- K2H6TeO10S [C2/c, monoclinic]: ML-r2SCAN heat of formation -1.39 eV atom⁻¹
- Rb2MnO3 [Cmce]: ML-r²SCAN+U heat of formation -1.79 eV atom⁻¹
- CdF3 [P63/mmc, hexagonal]: ML-r²SCAN+U heat of formation -1.68 eV atom⁻¹
- ZnNi2Co3Ge3 [P63/mcm, hexagonal]: ML-r2SCAN heat of formation -0.05 eV atom⁻¹
- Zr3Al3Se2 [C2221]: ML-r2SCAN heat of formation -0.87 eV atom⁻¹
- IrCa2C2 [P-3m1, trigonal]: ML-r2SCAN heat of formation -0.26 eV atom⁻¹
- Pt2Pd12Sn5Ta2Hf [P31m, trigonal]: ML-r2SCAN heat of formation -0.53 eV atom⁻¹
- In16ZnGe7Te32 [I-4, tetragonal]: ML-PBEsol heat of formation -0.19 eV atom⁻¹
- oxygen [Fd-3m, cubic]: ML-HSE06+D3 heat of formation -0.15 eV atom⁻¹
- C15 Pt2Ho: ML-r2SCAN heat of formation -1.19 eV atom⁻¹
- Na4Ti [I41/a]: ML-r2SCAN heat of formation 0.18 eV atom⁻¹
- Bi3O2S2 [C2/m, monoclinic]: ML-PBEsol heat of formation -0.73 eV atom⁻¹
- AgCoCa2O [P4/mnc, tetragonal]: ML-r2SCAN heat of formation -1.12 eV atom⁻¹
- RaGeN2 [Cmce]: ML-r2SCAN heat of formation -0.59 eV atom⁻¹
- RhSc3S6 [Fdd2, orthorhombic]: ML-r²SCAN+rVV10 heat of formation -1.76 eV atom⁻¹
- Bi3AlHf4Sb [I212121, orthorhombic]: ML-r2SCAN heat of formation -0.29 eV atom⁻¹